Machine-learning estimates, not calculations

compound & theory & remark & work of separation (WoS) [J/m²] \\
\hline
P42/nmc HfO2(001) on Fd-3m ZnAl2S4(100) & ML-r2SCAN+rVV10 & - & 0.84 \\
P63/mmc Co(0001) on P-3m1 Nd2O3(0001) & ML-r2SCAN+rVV10 & this method failed a lab check: work of separation & 1.37 \\